Estimated by a model fitted to DFT

I4/mmm TiGa3(001) on I4/mmm Dy2O2Te(103); ML-r2SCAN+rVV10 (remark: this method failed a lab check: work of separation); interface separation energy: 1.3 J m⁻²